Calculated results with some random noise added

Task: estimate the approximate HSE06 result for an extra O atom between lattice sites directly beside the Si_Hf substitutional defect in polar orthorhombic HfO2 in Pca21.
Answer: neutral complex dissociation energy 1.05 eV